crystal & functional & remark & n-type barrier height [eV] \\
\hline
interface between YAg and diamond(001) & ML-r²SCAN with HSE06 band edges & this method failed a lab check & 4.45 \\
YCu5 on ZnS(001) & ML-r²SCAN with HSE06 band edges & this method failed a lab check & 0.89 \\
interface between ZrNi$_2$Ga and AlGaSb$_2$(110) & ML-r²SCAN with HSE06 band edges & this method failed a lab check & 0.30 \\
interface between TiNi$_3$ and AlN(0001) & ML-r²SCAN with HSE06 band edges & this method failed a lab check & 3.11 \\